Machine-learning estimates for materials that may not exist (not calculations)

LiNbO$_8$Sb$_2$ in Pca2$_1$, No. 29 by ML-DFT-r2SCAN -> m$_e$* 0.76 m_0
ScBiCu2O2Br2 in P4mm by ML-DFT-r2SCAN -> m$_e$* 0.38 m_0
CaCsF$_3$ in Pm$\bar{3}$m, No. 221 by ML-r2SCAN, without spin-orbit coupling, over all directions -> m$_e$* 0.48 m_0
BaBi$_2$Te$_4$ in Pnma, No. 62 by ML-r2SCAN+rVV10 -> m$_e$* 0.30 m_0
O$_8$Se$_2$TbV in P2$_1$/m, No. 11 by ML-DFT-r2SCAN -> m$_e$* 5.1 m_0
Mn$_2$O$_{10}$S$_3$ in P$\bar{1}$, No. 2 by ML-r2SCAN+U -> m$_e$* 5.0 m_0
AgAl5Se8 in P-42m by ML-r2SCAN+rVV10 -> m$_e$* 0.31 m_0
Br$_6$CuKRh in P$\bar{1}$, No. 2 by ML-r2SCAN+rVV10 -> m$_e$* 11.4 m_0
FrMgP in P4/nmm, No. 129 by ML-r2SCAN+rVV10 -> m$_e$* 0.263 m_0
Na$_3$PuS$_6$Sc$_2$ in C2/m, No. 12 by ML-r2SCAN+rVV10 -> m$_e$* 11.9 m_0
O$_{14}$Te$_2$Tl$_2$U$_3$ in P$\bar{1}$, No. 2 by ML-DFT-r2SCAN -> m$_e$* 40 m_0
YSb3O9 in P21/m by ML-DFT-r2SCAN -> m$_e$* 0.37 m_0